ML estimates for real and hypothetical materials.

Cu<sub>15</sub>Co [No. 221] by ML-r2SCAN => E<sub>form</sub> 0.04 eV atom⁻¹
Sr<sub>4</sub>AlRu<sub>3</sub>O<sub>12</sub> [No. 11] by ML-r2SCAN+U => E<sub>form</sub> -2.37 eV atom⁻¹
Sr<sub>5</sub>Pt<sub>2</sub>O [No. 140] by ML-r2SCAN => E<sub>form</sub> -1.16 eV atom⁻¹
SbH<sub>16</sub>PtAu<sub>2</sub>C<sub>14</sub>O<sub>6</sub> [No. 62] by ML-r2SCAN => E<sub>form</sub> -0.28 eV atom⁻¹
Zr3N2S [P63/mmc] by ML-r2SCAN => E<sub>form</sub> -1.85 eV atom⁻¹
Be<sub>6</sub>Al<sub>5</sub>Ga<sub>12</sub>Ir<sub>9</sub>Ru<sub>4</sub> [No. 164] by ML-r2SCAN => E<sub>form</sub> -0.59 eV atom⁻¹
Ca4Al6WO16 [R-3m] by ML-r2SCAN => E<sub>form</sub> -3.18 eV atom⁻¹
Na<sub>4</sub>SrUNCl<sub>7</sub> [No. 1] by ML-r2SCAN => E<sub>form</sub> -2.10 eV atom⁻¹